## KRb2(OH)3 (space group P21/m), (001) surface, from the bulk band edges
ML-HSE06 results
IP: 4.82 eV

## tetragonal Pt7Mn (space group I4/mmm), (101) facet
ML-r²SCAN results
WF: 5.08 eV

## bilayer FeAsS3
ML-r2SCAN+rVV10 results
remark: this method failed a lab check
work of separation W_sep: 0.290 J m⁻²

## potassium niobate/SrZr0.25Sn0.75O3 heterojunction on a (001) SrTiO3 substrate
an ML model of a dielectric-dependent hybrid + SOC results
remark: this method failed a lab check
conduction band offset of SrZr0.25Sn0.75O3 with respect to KNbO3: 2.27 eV

## Pa2S3 (space group Pnma)
ML-HSE06 results
predicted bandgap energy: 0.00 eV

## amorphous Mg5Hf56Se39
ML-r2SCAN with HSE06's shift results
remark: a learned potential made the glass; this method failed a lab check
predicted optical band gap (Tauc): 2.63 eV

## tetragonal mercury selenogallate (space group I-4)
ML-HSE06 results
predicted bandgap energy: 1.89 eV

## amorphous 90GeO2–10SrO (mol%)
ML-r2SCAN+rVV10 results
remark: a learned potential made the glass
energy of formation from the elements: -1.86 eV/atom

## hexagonal Bi2NiSc6 (space group P-62m)
ML-r²SCAN results
bulk modulus B: 72 GPa

## Co2TaO6 (space group P-31m)
ML-HSE06 results
predicted bandgap energy: 0.04 eV

## orthorhombic Al3AsS3 (space group Pmn2_1)
ML-r2SCAN+rVV10 results
shear modulus of elasticity: 27.7 GPa

## amorphous 68.1Ga2O3–23SnO2–8.8In2O3 (mol%)
ML-r2SCAN+rVV10 results
remark: a learned potential made the glass
energy of formation from the elements: -1.94 eV/atom